Estimated by a model fitted to DFT

Task: estimate the ML-predicted r2SCAN+rVV10 result for P6/mmm NbAu2(10-11) on C2/m Nb6C5(11-1).
Answer: ideal work of separation 3.22 J/m2

Q: What does ML-predicted r2SCAN+rVV10 give for tungsten disilicide (110) (molybdenum disilicide type) covered by beryllium(0001) (remark: this method has passed no lab check, and failed one on pairs that react)?
A: The ideal work of separation is 2.89 J/m2.

Q: What does ML-predicted r2SCAN+rVV10 give for Pnma SrV2O6(001) on P-4m2 AlGaAs2(100) [zincblende (110)]?
A: The ideal work of separation is 0.64 J/m2.

Task: estimate the ML-predicted r2SCAN+rVV10 result for hexagonal Hf$_5$Si$_3$(10$\bar{1}$0) with a hexagonal dysprosium(0001) overlayer.
Answer: ideal work of separation 3.03 J/m2

Task: estimate the ML-predicted r2SCAN+rVV10 result for orthorhombic potassium aurate (010) with a tetragonal diplatinum silicide (100) overlayer (remark: this method failed a lab check: work of separation).
Answer: ideal work of separation 0.49 J/m2

Task: estimate the ML-predicted r2SCAN+rVV10 result for barium oxide (001) (rock salt type) covered by zinc(0001) (remark: this method failed a lab check: a work of adhesion's change between two substrates).
Answer: ideal work of separation 0.82 J/m2

Task: estimate the ML-predicted r2SCAN+rVV10 result for orthorhombic inverse perovskite Sr$_3$SiO(100) with an anti-ThCr2Si2-type Gd$_2$BiO$_2$(101) overlayer (remark: this method failed a lab check: work of separation).
Answer: ideal work of separation 1.37 J/m2

Task: estimate the ML-predicted r2SCAN+rVV10 result for calcium fluoride (110) (fluorite type) covered by hafnium(0001) (remark: this method failed a lab check: a work of adhesion's change between two substrates).
Answer: ideal work of separation 0.97 J/m2